* Ti (Im-3m), dilute Fe solute: ML-r2SCAN heat of solution from its element 0.2 eV
* Hf (P63/mmc), dilute Ba solute: ML-r2SCAN heat of solution from its element 3.1 eV